Surrogate-model predictions

hexagonal V₂AlC(0001) deposited on trigonal GaAsO₄(0001) | ML-estimated r²SCAN+rVV10 (remark: this method failed a lab check: work of separation) | work of separation 3.5 J/m^2